Properties predicted by machine learning for materials that may not exist (not first-principles results):

## La15Zn18Ga27W10 (space group P6/mmm)
ML-r²SCAN results
unscreened intraband plasma energy: 2.20 eV

## Bi$_{2}$Rh$_{2}$Sc (space group P6$_{3}$/mmc, hexagonal)
ML-r²SCAN results
unscreened intraband plasma energy: 4.04 eV

## Y2AgPt6 (space group C2/m)
ML-r²SCAN results
unscreened intraband plasma energy: 3.55 eV

## Al$_{2}$GaY$_{2}$ (space group P$\bar{6}$m2, hexagonal)
ML-r²SCAN results
unscreened intraband plasma energy: 3.70 eV

## AgGa$_{2}$LaRh (space group P4/nmm, tetragonal)
ML-r²SCAN results
unscreened intraband plasma energy: 4.34 eV

## CoGe$_{2}$Mo$_{2}$Nb$_{3}$ (space group I4/mcm, tetragonal)
ML-r²SCAN results
unscreened intraband plasma energy: 2.71 eV

## SrPdPtP (space group Imm2)
ML-r²SCAN results
unscreened intraband plasma energy: 3.50 eV

## HfNiPdRh (space group I$\bar{4}$m2, tetragonal)
ML-r²SCAN results
unscreened intraband plasma energy: 4.08 eV

## CoB2 (space group P6/mmm)
ML-r²SCAN results
unscreened intraband plasma energy: 4.19 eV

## MoCo (space group Immm)
ML-r²SCAN results
unscreened intraband plasma energy: 4.62 eV

## Ag$_{5}$CuSe$_{5}$ (space group C2/m, monoclinic)
ML-r²SCAN results
unscreened intraband plasma energy: 3.86 eV

## Au$_{35}$Ga$_{28}$Ni$_{9}$Sn$_{8}$ (space group F$\bar{4}$3m, cubic)
ML-r²SCAN results
unscreened intraband plasma energy: 4.38 eV